These calculated values have been blurred a little, so none is exact

zinc-blende CdTe, I_Te-V_Cd complex by approximate HSE06 → binding energy (attraction positive) for I_Te(+1) + v_Cd(-2) → I_Te–v_Cd(-1) 0.84 eV
In0.5Ga0.5As, with In and Ga in alternate (001) planes (the real alloy is mostly random), complex of a hydrogen atom at an interstitial site and a hydrogen interstitial by approximate HSE06 → binding energy when E_F lies at the conduction band's bottom 1.89 eV